Estimates, from a fitted model

# ML-estimated volume per atom [Å³ per atom]; ML-estimated point of fusion [K]
Cs₃As₁.₀₈Bi₀.₉₂Br₉ = 37.0 889
IrAsSe = 17.36 1824
KAlCuF₆ (P2₁/c) = 12.87 1124
Li₃GaP₂O₈ = 10.93 1242
Rb₄HgSe₃O = 33.8 831
BaH₆Cl₂O₃ = 12.73 590
Nd2CoSi2 (P42/mnm) = 20.6 1626
SrSmS₂ClO₆ = 15.76 1164
NaVFO₂ = 11.65 1268
Fe₅Sr₂P₆O₂₄ = 12.17 1374
Pr₂Bi₅B₃Cl₂O₁₄ = 15.00 1360
GaBi₂H₁₅C₅Cl₄ (P2₁/c) = 14.04 393
Si₂Bi₆C₂₃O₂₃ = 17.28 738
KNa₂FeC₆N₆ = 16.92 614
BrN₃ = 21.2 264
Dy₁.₉₂Lu₀.₀₈B₈CuO₁₆ = 9.96 1471
NaTlPHO3 = 14.91 716
SrCaZn2Sn2 = 25.7 1213
HgH₄C₆S₂Rh₄ = 13.08 868
Ag₂Hg₃S₃O₁₀ (Pnma) = 15.25 737
TbGe₂P = 20.3 1345
Ag₂Br₂P₈Te₃ = 24.9 754
Na₁₁La₁₂Fe₃O₂₈ = 14.70 1616
AgNi₂PO₄ = 11.35 1378
MgBiBrO₂ = 18.39 1229
Rb2SeO3 = 21.0 944
CaS₁₀Si₃Y₂ = 21.8 1331
KAs2WO8 = 14.86 1128
RbCuGe₃Cl₉ = 27.2 441
NdNaSe₂ = 27.0 1649
CaSbPd = 22.9 1487
PrSI = 31.6 1512